Machine-learning estimates, not calculations

Q: What does ML-r2SCAN+rVV10 give for Cu3Al(100) on a BaMg2As2(0001) substrate (remark: this method failed a lab check: work of separation)?
A: The work of separation is 1.17 J m⁻².

Task: estimate the ML-r2SCAN+rVV10 result for C2/c Cu6Sn5(100) on R-3m PdCoO2(0001).
Answer: work of separation 3.67 J m⁻²

Task: estimate the ML-r2SCAN+rVV10 result for Zr5Ge3(10-10) on an OsAl2(001) substrate (remark: this method failed a lab check: work of separation).
Answer: work of separation 3.53 J m⁻²

Task: estimate the ML-r2SCAN+rVV10 result for ScSb(100) on a V8N(110) substrate.
Answer: work of separation 2.92 J m⁻²

Task: estimate the ML-r2SCAN+rVV10 result for FeSe2(010) on a Ca4Sb2O(001) substrate.
Answer: work of separation 0.72 J m⁻²

Task: estimate the ML-r2SCAN+rVV10 result for ErMg(100) on a ScAl3(110) substrate.
Answer: work of separation 2.38 J m⁻²

Q: What does ML-r2SCAN+rVV10 give for Sc4C3(110) on a RbErS2(10-14) substrate?
A: The work of separation is 1.28 J m⁻².

Task: estimate the ML-r2SCAN+rVV10 result for Cmcm Pd3S(111) on Fm-3m DyH2(111).
Answer: work of separation 2.6 J m⁻²

Task: estimate the ML-r2SCAN+rVV10 result for P63/mmc Ho(10-10) on P4mm PbTiO3(100) (remark: this method failed a lab check: work of separation).
Answer: work of separation 2.83 J m⁻²

Task: estimate the ML-r2SCAN+rVV10 result for the CaTiO3(001) (orthorhombic perovskite structure)/CoAl(110) interface (remark: this method failed a lab check: a work of adhesion's change between two substrates).
Answer: work of separation 1.09 J m⁻²

Task: estimate the ML-r2SCAN+rVV10 result for Ir2P(100) on a ZnGa2O4(100) substrate (remark: this method failed a lab check: work of separation).
Answer: work of separation 2.24 J m⁻²

Q: What does ML-r2SCAN+rVV10 give for BaMg2Sb2(10-11) on a SrSi6N8(100) substrate?
A: The work of separation is 0.98 J m⁻².

Task: estimate the ML-r2SCAN+rVV10 result for hexagonal NbN(10-12) on an AlB2-type YSi2(11-20) substrate.
Answer: work of separation 2.67 J m⁻²

Q: What does ML-r2SCAN+rVV10 give for YScO3(001) on a Cu3VSe4(110) substrate?
A: The work of separation is 0.96 J m⁻².

Q: What does ML-r2SCAN+rVV10 give for the YTaO4(−111) (M′-fergusonite structure)/Na(110) interface (remark: this method failed a lab check: a work of adhesion's change between two substrates)?
A: The work of separation is 0.57 J m⁻².

Q: What does ML-r2SCAN+rVV10 give for GdTaO4(001) on a Ga2AsP(112) [zincblende (110)] substrate?
A: The work of separation is 0.78 J m⁻².

Task: estimate the ML-r2SCAN+rVV10 result for P63/mmc Zr3Al3C5(0001) on P41212 Ti5Si4(100).
Answer: work of separation 2.64 J m⁻²

Q: What does ML-r2SCAN+rVV10 give for Pd(111) on a LuPd(110) substrate?
A: The work of separation is 4.33 J m⁻².

Task: estimate the ML-r2SCAN+rVV10 result for Nb3Te(100) on a KHoS2(10-14) substrate (remark: this method failed a lab check: work of separation).
Answer: work of separation 1.25 J m⁻²

Task: estimate the ML-r2SCAN+rVV10 result for LaCu2(0001) on an ε-GaSe(0001) substrate (remark: this method failed a lab check: work of separation).
Answer: work of separation 0.83 J m⁻²

Task: estimate the ML-r2SCAN+rVV10 result for WB(001) on a Zr3O(11-23) substrate.
Answer: work of separation 4.51 J m⁻²

Q: What does ML-r2SCAN+rVV10 give for Sc4C3(110) on a BaSnO3(110) substrate?
A: The work of separation is 3.31 J m⁻².

Q: What does ML-r2SCAN+rVV10 give for TbTe(100) on a CuAl2(110) substrate?
A: The work of separation is 1.24 J m⁻².

Q: What does ML-r2SCAN+rVV10 give for R-3m Sb2Te3(0001) on Cmc21 Si2N2O(100)?
A: The work of separation is 0.7 J m⁻².